Values estimated by a neural network for known or invented materials

When the β-AlxIn1−xGaO3 (x = 0.5)–β-(AlxGa1−x)2O3 (x = 0.375) heterointerface, pseudomorphic on β-Al0.75Ga1.25O3(001) is calculated with an ML model of a dielectric-dependent hybrid with spin–orbit coupling (remark: this method failed a lab check), the ΔE_v (β-Al0.5In0.5GaO3 relative to β-Al0.75Ga1.25O3) is 0.37 eV. When a GaGeTe(0001) [R-3m]/LaCuO2(01-12) [R-3m] stack is calculated with ML-r²SCAN+rVV10 (remark: this method failed a lab check), the interface separation energy is 0.36 J m-2.